Machine-learning estimates (not calculations).

When C<sub>26</sub>H<sub>39</sub>Cl<sub>2</sub>SmN<sub>2</sub>O<sub>4</sub> [C2, #5] is calculated with ML-HSE06 (remark: 4f levels left out), the estimated band-gap energy is 4.92 eV.